A fitted model's guesses for known or invented materials (not calculations):

amorphous La24.3Hf13.1O62.6 / ML-r2SCAN+rVV10 (remark: a learned potential made the glass) / density 7.26 g/cm³